Estimates for ideal, clean interfaces

- cubic cesium lead bromide (110)/CaFe2O4-type strontium indate (001) stack: ML-estimated r2SCAN+rVV10 separation work 0.8 J m-2